Surrogate-model predictions

diamond, 1NN complex of an interstitial Cl atom with P substituting for C / surrogate HSE06 (remark: shallow levels aren't counted) / transition level above valence band (0/-1): 4.86 eV
α-Al2O3 (R-3c), first-neighbour pair formed by one Zr atom in place of a host Al atom and Te on the O sublattice / ML-HSE06 (remark: shallow levels aren't counted) / +2/+1 ionization level above the VBM: 1.71 eV
hexagonal La2O3, Si_La-C_i complex / ML-predicted HSE06 (remark: shallow levels aren't counted) / thermodynamic +3/+1 level above the valence band: 3.07 eV
hafnon, HfSiO4, Ti_Hf-Mn_i complex / surrogate HSE06 (remark: shallow levels aren't counted) / transition level above valence band (+4/+3): 0.87 eV
HfO2 (Pca21), Te on the O sublattice and the Al_Hf substitutional defect side by side / ML-predicted HSE06 (remark: shallow levels aren't counted) / transition level above valence band (-1/-3): 5.94 eV
4H-SiC, Bi on C's site next to Re on C's site / surrogate HSE06 (remark: shallow levels aren't counted) / energy of the +1/0 transition above the valence band top: 2.19 eV
monoclinic Ga2O3, S replacing an O atom beside Mo in place of one Ga atom / ML-predicted HSE06 (remark: shallow levels aren't counted) / transition level above valence band (+2/+1): 1.97 eV
MgO (Fm-3m), tin replacing a magnesium atom next to a cobalt atom at an interstitial site / estimated HSE06 (remark: shallow levels aren't counted) / transition level above valence band (+3/+1): 3.86 eV
bixbyite In2O3 (Ia-3), Y on In's site next to Zn on In's site / ML-predicted HSE06 (remark: shallow levels aren't counted) / +1/0 thermodynamic level (from VBM): 0.59 eV
cubic scandium oxide, vanadium in an interstitial position next to S on the O site / ML-estimated HSE06 (remark: shallow levels aren't counted) / (0/−1) CTL above the VBM: 5.14 eV
HfZrO4 (Pc), Mn on the Hf sublattice directly beside B substituting for Hf, an ordered alloy / surrogate HSE06 (remark: shallow levels aren't counted) / transition level above valence band (-2/-3): 3.02 eV
wurtzite ZnO, C_O-Sn_Zn pair / estimated HSE06 (remark: shallow levels aren't counted) / E(+1/0) − E_VBM: 2.33 eV